Machine-learning estimates, not calculations

monoclinic HfO2 (P21/c), one Al atom in place of a host Hf atom next to the Be_i defect by ML-predicted HSE06 => binding energy with the Fermi level at the host's own trapped hole's level 0.41 eV
3C-SiC, P at a site normally held by Si immediately neighbouring a single S atom replacing C by ML-HSE06 (remark: shallow levels aren't counted) => depth of the +2/+1 level below the CBM 0.64 eV
c-Si, Fe_i interstitial beside a fluorine interstitial by ML-estimated HSE06 => binding energy (positive if they attract) (between neutral defects) 1.26 eV
α-Al2O3 (R-3c), first-neighbour pair formed by Mo at a site normally held by Al and Zr on the Al sublattice by ML-estimated HSE06 => pair binding energy at total charge +1 0.42 eV
HfZrO4 (Pc), nearest-neighbour pair of the Na_Zr substitutional defect and Na substituting for Zr, an ordered alloy by ML-HSE06 => E_B (neutral) 1.25 eV